Estimated by a model fitted to DFT

Ge, +1 state of W_Ge–V_Ge pair, diamond-cubic by ML-predicted r2SCAN -> hopping barrier for long-range diffusion 1.44 eV
InP, Ru interstitial with charge +3, zinc-blende by surrogate r2SCAN -> migration energy 1.43 eV
3C-SiC, O interstitial in the -2 charge state by ML-HSE06 -> activation energy for migration 3.1 eV
CdTe, interstitial B in the -1 charge state, zinc-blende by surrogate r2SCAN -> migration barrier 0.76 eV
ZrO2 (space group P42/nmc), Fe migration by the vacancy mechanism, tetragonal, on Zr's site, paired with a vacancy of Zr, charge 0 by ML-r2SCAN -> migration barrier 3.32 eV
ZnSe (space group F-43m), Pt interstitial, q = +2, zinc-blende by ML-r2SCAN -> diffusion barrier 0.75 eV
ZnO (space group P63mc), substitutional In on the Zn sublattice diffusing with a Zn vacancy carrying total charge -1, wurtzite by estimated r2SCAN -> migration barrier 1.19 eV
BN (space group F-43m), Sr migration by the vacancy mechanism, zinc-blende, on B's site, paired with a vacancy of B, charge -4 by estimated HSE06 -> migration barrier 3.71 eV
GaP, Co in interstitial configuration, q = 0, zinc-blende by ML-r2SCAN -> migration barrier 0.39 eV
ZnTe (space group F-43m), vacancy-mediated Ge diffusion, zinc-blende, on Zn's site, paired with a vacancy of Zn, charge 0 by ML-r2SCAN -> migration barrier 1.74 eV
Si (space group Fd-3m), Br on the Si site paired with a Si vacancy carrying total charge -1, diamond-cubic by surrogate HSE06 -> rate-limiting migration barrier 1.72 eV
La2O3 (space group P-3m1), Nb_La bound to a nearest-neighbour La vacancy with charge -1, hexagonal by surrogate HSE06 -> rate-limiting migration barrier 2.06 eV
Al2O3, Co atom at an interstitial site carrying total charge +2, corundum by ML-HSE06 -> kinetic barrier to long-range diffusion 3.08 eV
fcc Cu, Se(Cu) diffusing via V(Cu) by ML-estimated r2SCAN -> kinetic barrier to long-range diffusion 0.83 eV
zinc-blende AlAs, 0 state of the Zr interstitial by ML-estimated HSE06 -> migration barrier 1.84 eV
zinc-blende GaAs, As-site S with an adjacent As vacancy, q = 0 by ML-estimated HSE06 -> activation energy for migration 2.6 eV
HfO2, -3 state of P_Hf with a neighbouring V_Hf, polar orthorhombic by ML-HSE06 -> migration barrier 3.62 eV
wurtzite AlN, Cd_Al + V_Al complex in the -4 charge state by estimated r2SCAN -> energy barrier for diffusion (excluding formation) 2.37 eV
GeO2 (space group P3121), Co migration by the interstitial mechanism, α-quartz, charge 0 by ML-r2SCAN -> migration barrier 0.48 eV
ZrSiO4, interstitially diffusing Pt [0], zircon-type by ML-r2SCAN -> diffusion barrier 0.58 eV
YOF (space group R-3m), diffusing Si interstitials, q = +4, rhombohedral by surrogate r2SCAN -> migration enthalpy 2.18 eV
Nb, N_int, bcc by ML-predicted r2SCAN -> hopping barrier for long-range diffusion 1.39 eV
Y2O3, F interstitial in the +1 charge state, bixbyite by surrogate r2SCAN -> hopping barrier for long-range diffusion 1.92 eV
Cu2O, +1 state of Br atom at an interstitial site, cuprite by surrogate r2SCAN -> migration barrier 0.35 eV
ZnS, As interstitial carrying total charge +3, zinc-blende by ML-estimated HSE06 -> migration energy 1.24 eV
SnO2 (space group P42/mnm), Ba_Sn-V_Sn pair carrying total charge -6, rutile by estimated r2SCAN -> long-range migration barrier 2.93 eV
bulk 2H-MoS2, interstitial W atoms, q = +2 by ML-predicted r2SCAN -> kinetic barrier to long-range diffusion 1.31 eV
MgO (space group Fm-3m), As migration by the interstitial mechanism, rock-salt, charge +5 by surrogate r2SCAN -> migration enthalpy 3.04 eV
ZrN, Mg(Zr) diffusing via V(Zr), rock-salt by estimated r2SCAN -> migration barrier 3.59 eV
Sc2O3 (space group Ia-3), S_O bound to a nearest-neighbour O vacancy, q = +2, bixbyite by estimated HSE06 -> diffusion barrier 1.91 eV
Y3Al5O12, S on the O site paired with a O vacancy [+2], garnet by ML-predicted HSE06 -> migration energy 1.8 eV
C, Re substituting C and migrating via a C vacancy carrying total charge -1, diamond-cubic by ML-predicted r2SCAN -> rate-limiting migration barrier 7.98 eV